# Properties predicted by machine learning for real and hypothetical materials

Calculations on SrTcRuO5 (C2/c, No. 15) with ML-r²SCAN+U yield an electron mass (along c) of 0.59 m_e.
Calculations on FrCu2F2Cl (Cmcm, No. 63) with ML-r²SCAN+rVV10 yield an electron mass (along c) of 0.48 m_e.
Calculations on FrErZnSe3 (Cmcm, No. 63) with ML-r²SCAN+rVV10 yield an electron mass (along c) of 0.85 m_e.
With ML-DFT (r2SCAN), we obtain for Bi2OTe2 (Ibam, No. 72) an electron mass (along c) of 0.36 m_e.
With ML-r²SCAN+rVV10, we obtain for SrZnS2 (Pnma) an electron mass (along c) of 0.78 m_e.
Calculations on Ca4Sn3WO12 (P4/mmm) with ML-r²SCAN+U yield an electron mass (along c) of 1.56 m_e.
With ML-DFT (r2SCAN), we obtain for RbLiZnO2 (P3m1, No. 156) an electron mass (along c) of 0.39 m_e.
Calculations on Na4Al2In4SeS9 (I-4) with ML-DFT (r2SCAN) yield an electron mass (along c) of 0.40 m_e.
Calculations on RbKGe2Bi2 (P321, No. 150) with ML-r²SCAN+rVV10 yield an electron mass (along c) of 0.44 m_e.
With ML-r²SCAN+U, we obtain for Y18MgFe2Ni2RuO24 (Cmmm) an electron mass (along c) of 2.38 m_e.
Calculations on LuMn2InO6 (R3, No. 146) with ML-r²SCAN+U yield an electron mass (along c) of 1.41 m_e.
With ML-r²SCAN+rVV10, we obtain for Cs3TaSe4 (Pnma, No. 62) an electron mass (along c) of 2.58 m_e.